Th2HfO6 [Immm]
functional: ML-HSE06
predicted Eg^dir (with SOC): 5.55 eV

K2CaCdF6 [Fm-3m]
functional: ML-r2SCAN
predicted Eg^dir (with SOC): 5.91 eV

Tl4BaSe3 [P4/ncc]
functional: ML-HSE06
predicted Eg^dir (with SOC): 1.00 eV

Sr2PdThO6 [Fm-3m, No. 225]
functional: ML-HSE06
predicted Eg^dir (with SOC): 3.45 eV